ML estimates for possibly hypothetical materials (not calculations)

[ML-r2SCAN meta-GGA] Ta5Bi2B3O20 [P2/c]: static dielectric constant ε0 = 32.3
[ML-r2SCAN meta-GGA] Ba2AuGa [P21/m], (001) surface: ΔE_H2O* (r2SCAN) = -0.70 eV
[ML-r2SCAN with HSE06 band edges] Gd3Si5 on Ge(110) (remark: this method failed a lab check; 4f levels left out): Schottky barrier Φn = 0.49 eV
[ML-r2SCAN meta-GGA] Pd3Ir [Ia-3d]: incompressibility = 223 GPa
[ML-r2SCAN with hybrid band edges] Hf0.6Ho0.4O1.8/GaN interface (remark: a learned potential made the glass; this method failed a lab check; 4f levels left out): ΔEc (Hf0.6Ho0.4O1.8 relative to GaN) = 1.75 eV
[ML-r2SCAN+rVV10] Se43Ge38S19 glass (remark: a learned potential made the glass): Young's modulus E = 20.9 GPa
[ML-r2SCAN meta-GGA] Sc3SnO [Pm-3m], Sc–Sn antisite pair, charge: 0: swap energy ΔE_swap for two nearby atoms = 3.13 eV
[ML-r2SCAN+rVV10 with HSE06 band edges] SiO2 (100) [P4_12_12] contacted by Ta4AlC3 (0001) (remark: this method failed a lab check): Schottky barrier Φn = 2.77 eV
[ML-r2SCAN+rVV10] Ti4Ir7Pt4 [I4/mmm], (1 0 9) surface plane: E_surf = 2.80 J/m²
[ML-DFT (PBEsol)] In9B [P6_3/m], (11-20) surface plane: E_surf = 0.42 J/m²
[ML-HSE06 hybrid DFT] Be5SeS4 [R3m], N_Se defect (remark: further charges may be stable): (1-/0) charge transition level above the VBM = 0.21 eV
[ML-r2SCAN meta-GGA] La4AuVN [Cmcm]: ΔEf = -0.62 eV/atom
[ML-HSE06 + SOC] Ge/InAs0.625P0.375 heterostructure, strained to InP (001) (remark: this method failed a lab check): VBO (Ge − InAs0.625P0.375) = 0.67 eV
[ML-r2SCAN+U and HSE06] K3Mn3SnF13 [P-1]: static dielectric constant ε0 = 8.1
[ML-r2SCAN meta-GGA] Bi2MnTiO6 [R3], neutral V_O defect, μ_O at the O-rich limit: formation enthalpy = 3.89 eV
[ML-r2SCAN+rVV10] ZnN2O2F4 [Pmmn]: mh* = 2.21 m₀
[ML-r2SCAN meta-GGA] Sc2Ru3Ge4 [P2_1/c], (1 0 0) surface plane: WF = 4.22 eV
[ML-r2SCAN meta-GGA] La6Y23Pt [Fm-3m], (110) surface: E_surf = 0.98 J/m²
[ML-r2SCAN meta-GGA] TiSi2/c-BN (110) Schottky contact: interface energy = 3.24 J/m²
[ML-r2SCAN meta-GGA] K7LaAsTa7O24 [P1]: shear modulus μ = 63 GPa
[ML-r2SCAN+rVV10] Se44Sb43Hf13 glass (remark: a learned potential made the glass): mass per unit volume = 6.19 g/cm^3
[ML-r2SCAN+rVV10] YTaCr2 [Fm-3m]: ΔEf = 0.26 eV/atom
[an ML model of a dielectric-dependent hybrid + SOC] Sr0.5Ca0.5SnO3/Ba0.5Sr0.5TiO3 on PbZr0.5Sn0.5O3(001) (remark: this method failed a lab check): CBO (Ba0.5Sr0.5TiO3 − Sr0.5Ca0.5SnO3) = -0.18 eV
[ML-HSE06 hybrid DFT] CrSn3Se6 [R3]: predicted E_gap = 0.00 eV